Rough figures, taken from calculations and perturbed at random.

The approximate r²SCAN+rVV10 with HSE06 band edges prediction for the conduction band offset E_c(In2Se3-tet) − E_c(ZrNI) of the In2Se3-tet/ZrNI vdW heterojunction is about 0.25 eV.
The approximate r²SCAN+rVV10 with HSE06 band edges value of the conduction band offset E_c(Mo0.75W0.25S2) − E_c(WTeSe) for Mo0.75W0.25S2 on WTeSe is -0.14 eV.
Within the approximate r²SCAN+rVV10 with HSE06 band edges approximation, the conduction band offset E_c(SnS2) − E_c(SnSe) for the SnS2/SnSe vdW heterojunction (remark: unreliable, as it has next to no gap) takes the value about -1.1 eV.
For the BiOCl/WSTe vdW heterojunction (remark: unreliable, as it has next to no gap), we find the approximate r²SCAN+rVV10 with HSE06 band edges conduction band offset E_c(BiOCl) − E_c(WSTe) to be -1.4 eV.
We report the approximate r²SCAN+rVV10 with HSE06 band edges conduction band offset E_c(WTe2) − E_c(PtSeTe) for the WTe2/PtSeTe vdW heterojunction as about 0.13 eV.
Next is the MgPSe3/InSe vdW heterojunction, where approximate r²SCAN+rVV10 with HSE06 band edges puts the conduction band offset E_c(MgPSe3) − E_c(InSe) at 0.17 eV.
Method: approximate r²SCAN+rVV10 with HSE06 band edges; property: conduction band offset E_c(WTeS) − E_c(MoSi2N4); structure: WTeS on MoSi2N4; value: about -0.98 eV.
The conduction band offset E_c(BiOBr) − E_c(In2Se3-tet) that approximate r²SCAN+rVV10 with HSE06 band edges assigns to the BiOBr/In2Se3-tet vdW heterojunction is -1.3 eV.
Density functional theory with approximate r²SCAN+rVV10 with HSE06 band edges puts the conduction band offset E_c(CaFI) − E_c(BiOCl) for the CaFI/BiOCl vdW heterojunction at 2.91 eV.
Approximate r²SCAN+rVV10 with HSE06 band edges puts the conduction band offset E_c(PtTeSe) − E_c(In2Se3-oct) for the PtTeSe/In2Se3-oct vdW heterojunction at about 1.21 eV.
Note that the approximate r²SCAN+rVV10 with HSE06 band edges conduction band offset E_c(Mo0.5W0.5S2) − E_c(HfSe2) for the W0.5Mo0.5S2/HfSe2 vdW heterojunction is about 0.52 eV.
The approximate r²SCAN+rVV10 with HSE06 band edges conduction band offset E_c(GaSe) − E_c(PdSe2) for the GaSe/PdSe2 vdW heterojunction is 0.2 eV.
Q: What is the approximate r²SCAN+rVV10 with HSE06 band edges conduction band offset E_c(PtTe2) − E_c(Mo0.75W0.25S2) for the PtTe2/W0.25Mo0.75S2 vdW heterojunction? A: 0.4 eV.
Entry for the MgI2/HfS2 vdW heterojunction: approximate r²SCAN+rVV10 with HSE06 band edges conduction band offset E_c(MgI2) − E_c(HfS2) = about 2.0 eV.
The value we adopt for the approximate r²SCAN+rVV10 with HSE06 band edges conduction band offset E_c(HgI2) − E_c(ZrS3) of the HgI2/ZrS3 vdW heterojunction is about 0.5 eV.
If you need the conduction band offset E_c(MoSTe) − E_c(WSi2N4) for the MoSTe/WSi2N4 vdW heterojunction, approximate r²SCAN+rVV10 with HSE06 band edges gives 0.04 eV.
Entry for ZrSe2 on PdSe2: approximate r²SCAN+rVV10 with HSE06 band edges conduction band offset E_c(ZrSe2) − E_c(PdSe2) = -1.3 eV.
